Task: estimate the ML-DFT-r2SCAN result for monoclinic Ba4Ca2ThTiO10 (C2/c).
Answer: electronic dielectric constant 4.07